Estimates for ideal, clean interfaces

orthorhombic NbB(010) deposited on cubic CdTe(100); surrogate r2SCAN+rVV10 (remark: this method failed a lab check: work of separation); work of separation per unit area: 2.2 J/m²